{"compound": "CuBeSe2", "space_group": "I-42d", "method": "ML-PBEsol", "estimated band-gap energy [eV]": 0.00}
{"compound": "Mg3Al3Ga2P3Se2S5", "space_group": "R3m", "method": "ML-r2SCAN+rVV10, quasi-harmonic to first order", "average linear CTE at 300 K (r2SCAN) [ppm/K]": 5.6}